Estimates, from a fitted model

For each compound: ML-estimated static dielectric constant; ML-estimated bulk modulus [gigapascals]; ML-estimated optical dielectric constant; ML-estimated coefficient of thermal expansion [10⁻⁶/K]
LiSeC | 7.2 22 4.33 27
Na2Ba2Se3O12 | 8.6 43 2.79 21
Pr2Be2SiO7 | 12.1 150 3.43 9
ZrTa2NiO8 | 26.1 190 4.87 6.6
R-3 Sr3YNb3O12 | 34.3 130 4.33 11
Ga0.9B0.1As | 13.2 80 11.1 6.6
NbHoTiO6 | 25.6 160 4.87 7.6
Ca2RhTaS6 | 20.8 78 9.2 13
NdSiBO5 | 10.1 150 3.29 8
LaFe3OF10 | 9.8 80 2.66 11
Hf0.16Ti0.84PbO3 | 121 77 5.7 6.3
Se0.75O0.25 | 9.3 15 6.5 27
KHoO2 | 12.2 90 3.29 13
Nd3Ga3Ag4Ge4O19 | 12.6 120 3.74 8
Sm0.39VBi0.61O4 | 25.3 100 4.92 7.0
NdTiNbO6 | 34.7 140 4.88 7.5
BaSr2WO6 | 22.2 110 3.99 10
RbNa2H4Cl3O2 | 5.8 18 2.30 31
Mn2.5Mg0.5As2 | 17.1 59 10.2 17
orthorhombic CeTiNbO6 (Pnma) | 42.7 130 4.88 8
Tm0.2Sc0.8N | 46.8 210 8.9 9
BeAlSeO4(OH) | 6.7 62 2.94 15
P21/c Ca2MgTeO6 | 13.0 140 3.37 10
NaZnVH2O5 | 7.6 51 3.22 15
orthorhombic ordered Ge0.5Sn0.5S2 (Pbcn) | 9.4 18 5.5 10
RbNdTa2O7 | 41.7 90 3.92 10
Sr5Ta3.74Nb0.26O15 | 34.7 130 4.12 10
Ba2HLiO9Si3 | 8.2 65 2.70 14
Ga0.5Al0.5Sb | 13.8 57 11.8 5.6
BaHf(GeO3)3 | 9.3 100 3.01 2.5
K2SbCl5O15 | 6.2 14 2.65 45
EuCoO3 | 19.8 180 7.3 10